# Machine-learning estimates (not calculations)

ML-r2SCAN run on Hf2ScP3S2O21 (P-42m) finished: longitudinal speed of sound = 6.4 km s⁻¹
ML-r2SCAN run on hexagonal Ba2SnAsP2 (P-6m2, #187) finished: longitudinal speed of sound = 3.8 km s⁻¹
ML-r2SCAN run on Ba4Mg3F14 (C2/m) finished: longitudinal speed of sound = 4.9 km s⁻¹
ML-r²SCAN+rVV10 run on tetragonal Ag2AuS2 (I4/mmm, #139) finished: longitudinal speed of sound = 3.3 km s⁻¹
ML-r2SCAN run on tetragonal NiPdGa6 (P4/mmm, #123) finished: longitudinal speed of sound = 4.3 km s⁻¹
ML-r2SCAN run on tetragonal Pd5Au2Sb (I4/mmm, #139) finished: longitudinal speed of sound = 4.0 km s⁻¹
ML-r2SCAN run on rhombohedral Zn16Ga2Ag2BiSb (R-3m, #166) finished: longitudinal speed of sound = 3.7 km s⁻¹
ML-r2SCAN run on tetragonal ordered Ba0.5Sr1.5GdTaN4 (P-4, #81) finished: longitudinal speed of sound = 4.6 km s⁻¹
ML-r2SCAN run on tetragonal VFe4Ni (P4/mmm, #123) finished: longitudinal speed of sound = 6.0 km s⁻¹
ML-r2SCAN run on cubic IrTe2S4 (Fd-3m, #227) finished: longitudinal speed of sound = 3.9 km s⁻¹
ML-r2SCAN run on TbRuSn (Amm2) finished: longitudinal speed of sound = 4.2 km s⁻¹
ML-r2SCAN run on tetragonal La2NbO5 (I4/m, #87) finished: longitudinal speed of sound = 5.8 km s⁻¹
ML-r2SCAN run on monoclinic InGaAg5Pd2 (P2, #3) finished: longitudinal speed of sound = 3.9 km s⁻¹
ML-r²SCAN+rVV10 run on rhombohedral KPrS2 (R-3m, #166) finished: longitudinal speed of sound = 4.7 km s⁻¹
ML-r2SCAN run on triclinic Ba3Si3O8(OH)2 (P-1, #2) finished: longitudinal speed of sound = 4.9 km s⁻¹
ML-r2SCAN run on tetragonal ScFe2Al5 (I4/mmm, #139) finished: longitudinal speed of sound = 7.1 km s⁻¹